Estimates, from a fitted model

# ML-estimated highest phonon frequency [cm⁻¹]
RbZrSi₂S₆ 612
CuCr₅Se₈ 301
TiFeBi₀.₈₇Nd₀.₁₃PbO₆ 709
SmCr3(BO3)4 1320
Ba₂GaCl₇ 333
Rb₂AgBiBr₆ 179
Gd3Si2S8Cl [C2/c] 579
Sr₀.₉₂Pb₀.₀₈F₂ [#136] 341